Output of a DFT surrogate for real and hypothetical materials.

Compound  Symmetry  System  Method  Remark  Result
W20.1Lu7.8O72.1 glass  -  -  ML-r2SCAN+rVV10  a learned potential made the glass  modulus of elasticity 44.2 GPa
Li8PuS6  R-3  -  ML-r2SCAN meta-GGA  -  high-frequency dielectric constant ε_∞ (r2SCAN) 4.74
Sr3Y2P4  Cmcm  -  ML-HSE06 hybrid DFT  -  estimated bandgap 0.64 eV
K2Y2NpSe6 (potassium yttrium neptunium selenide)  C2/m, #12  -  ML-r2SCAN+rVV10  -  m_h* 5.3 mₑ
monolayer ZrSe3 on Al(110)  -  -  ML-r2SCAN+rVV10  -  unrelaxed work of adhesion 1.30 J m-2
Fe3Co4Si (iron cobalt silicide)  Im-3m, #229  -  ML-r2SCAN meta-GGA  -  B_0 216 GPa
In2Cr3O12 (indium chromium oxide)  R-3, #148  neutral vacant In site (Va_{In}), In-rich conditions  ML-r2SCAN meta-GGA  -  formation enthalpy 9.08 eV
HoAs(100) contact to ZnSnP2(101)  -  -  ML-r2SCAN+rVV10 with HSE06 band edges  this method failed a lab check; 4f levels left out  Schottky barrier height for electrons 0.97 eV
La-Pd-Zn compound La3PdZn  C2/m, #12  -  ML-r2SCAN meta-GGA  -  E_form -0.43 eV atom⁻¹
β-Al1.5In0.5O3/β-Al0.75Ga1.25O3 on β-Al0.25In0.25Ga1.5O3(−201)  -  -  an ML model of a dielectric-dependent hybrid + SOC  this method failed a lab check  barrier height for holes going from β-Al1.5In0.5O3 to β-Al0.75Ga1.25O3 -0.03 eV
Cu6InWSe8 (copper indium tungsten selenide)  F-43m, #216  -  ML-HSE06 hybrid DFT  -  estimated bandgap 0.00 eV
neodymium formate  R3m, #160  -  ML-r2SCAN meta-GGA  -  conduction-band effective mass 1.45 mₑ
SrSn0.25Zr0.75O3/PbSnO3 heterojunction on BaZrO3(001)  -  -  an ML model of a dielectric-dependent hybrid + SOC  this method failed a lab check  barrier height for electrons going from SrZr0.75Sn0.25O3 to PbSnO3 -2.21 eV
ML ZrS2/Rh(110)  -  -  ML-r2SCAN+rVV10 with HSE06 band edges  this method failed a lab check  Schottky barrier height for electrons 0.65 eV
Ba2Sr3CaS6 (barium strontium calcium sulfide)  C2/m, #12  temperature: 300  ML-r2SCAN+rVV10  -  lattice contribution to the thermal conductivity at room temperature (directional average, single isotope per element, r2SCAN + BTE) 5.1 W/(m·K)
S in Al at 400 K  -  -  ML-r2SCAN meta-GGA  -  ΔG_seg (bulk → GB) -1.10 eV
Dy8Mg7Si8Ag  P4/nmm  (112) surface  ML-r2SCAN meta-GGA  -  r²SCAN ΔE_ads(H) -0.94 eV
SrSi deposited on CdS(10-10)  -  -  ML-r2SCAN meta-GGA  -  interface energy E_int -1.71 J m-2
indium antimonide  P6_3mc, #186  Mg-for-In substitution (Mg_{In})  ML-r2SCAN+rVV10 with HSE06 band edges  further charges may be stable  (0/-1) thermodynamic transition level above the valence band edge 0.04 eV
C2O5Sr  Cm, #8  -  ML-HSE06 hybrid DFT  -  ε_∞ 2.35
La21.4Al16.7Ti1.6O60.3 glass  -  -  ML-r2SCAN meta-GGA  a learned potential made the glass  form. energy -3.41 eV atom⁻¹
ZrS3(001)/cubic BN(110) interface  -  -  ML-r2SCAN+rVV10 with HSE06 band edges  -  barrier height for holes going from ZrS3 to BN 1.06 eV
In0.25Al0.0625Ga0.6875Sb/MgTe0.375Se0.625 heterojunction on InAs(110)  -  -  ML-HSE06 + SOC  this method failed a lab check  barrier height for electrons going from In0.25Al0.0625Ga0.6875Sb to MgSe0.625Te0.375 0.36 eV
I4/mmm ZrH2(112) on P-3m1 Ba5Ta4O15(0001)  -  -  ML-r2SCAN+rVV10 with HSE06 band edges  this method failed a lab check  Schottky barrier height for electrons 0.30 eV